Formula; Functional; Result
RbLaO₂(0001)/ScVO₄(101); ML-r2SCAN+rVV10 with HSE06 band edges; VBO (RbLaO₂ − ScVO₄) 2.53 eV
trigonal Si₃N₄(10-10)/Cu₂MgSiSe₄(010); ML-r2SCAN+rVV10 with HSE06 band edges; VBO (Si₃N₄ − Cu₂MgSiSe₄) -1.22 eV